Machine-learning estimates, not calculations

Calculations on SrCaSn(001) with a Pt(111) overlayer with ML-estimated r²SCAN+rVV10 (remark: this method failed a lab check: work of separation) yield an ideal work of separation of 2.87 J/m^2.